Q: What does ML-HSE06 + SOC give for the Ga₀.₈₇₅In₀.₁₂₅As/Al₀.₈₇₅Ga₀.₁₂₅As₀.₇₅Sb₀.₂₅ heterojunction (substrate: GaSb(001)) (remark: this method failed a lab check)?
A: The hole barrier from the first layer into the second is 0.28 eV.

Task: estimate the ML-hybrid DFT (HSE06) result for an oxygen vacancy (V(O)) in LaSbO₃ (space group R3̄c, rhombohedral) (remark: further charges may be stable).
Answer: transition level above valence band (+1/0) 1.60 eV

Q: What does ML-DFT (r2SCAN) give for GdSn₃V₇WO₂₈ (space group P1, triclinic)?
A: The shear modulus is 27.5 GPa.

Task: estimate the ML-HSE06, on the structure from r²SCAN+U result for SiVO₄ (space group Cmmm, orthorhombic).
Answer: electronic permittivity 5.17

Task: estimate the ML-hybrid DFT (HSE06) result for the (010) surface of TlGdSiS4 (space group P21) (from the bulk band edges).
Answer: ionization energy 6.52 eV

Task: estimate the ML-DFT (r2SCAN) result for crystalline Ag₃Ni on an amorphous Al₂O₃ substrate (remark: a learned potential made the glass).
Answer: unrelaxed work of separation 0.74 J/m²

Task: estimate the ML-DFT (r2SCAN) result for BaScGe₃Pd₆Au₆ (space group C2/m, monoclinic).
Answer: formation energy -0.47 eV/atom

Q: What does ML-DFT (r2SCAN) give for a stack with a mixed oxide of scandium (75%) and lithium (25%) between amorphous SiO₂ and amorphous HfO₂ (remark: a learned potential made the glass; this method failed a lab check; the HfO2 is largely crystalline)?
A: The threshold shift is -0.406 V.

Task: estimate the ML-r²SCAN+rVV10 result for the Nb(110)/ML WS₂ contact.
Answer: unrelaxed work of separation 1.78 J/m²

Q: What does ML-DFT (r2SCAN) give for LaY₂C₄(010) surface (space group C2/m, monoclinic)?
A: The surface energy is 1.11 J/m2.

Q: What does ML-DFT (r2SCAN) give for O₂Ga(213̄1) surface (space group P6̄2m, hexagonal)?
A: The adsorption energy of CO by r2SCAN is -1.08 eV.

Task: estimate the ML-r²SCAN on a learned potential's paths result for Mg migration by the interstitial mechanism in MgPt6Ga (space group P4/mmm) (path: the easiest).
Answer: migration barrier 1.00 eV

Task: estimate the ML-r²SCAN with HSE06 band edges result for interstitial Si in Zn4GeSiS4 (space group R3m) (remark: further charges may be stable).
Answer: transition level above valence band (+1/0) 0.87 eV

Task: estimate the ML-r²SCAN+rVV10 result for Fm-3m TaC(100) on F-43m ZnTe(110) (remark: this method failed a lab check).
Answer: work of separation 0.60 J/m²

Q: What does ML-DFT (r2SCAN) give for Ti₃V₂Fe₄Sb₃ (space group P4₂/mmc, tetragonal)?
A: The phonon-limited resistivity at 300 K is 80 μΩ cm.

Q: What does an ML model of the study of adsorption in HSE06+D4 (starting from r²SCAN+rVV10's structures) give for the (101) surface of Y2CdGe2 (space group P4/mbm)?
A: The adsorption energy of CO by HSE06+D4 is -1.41 eV.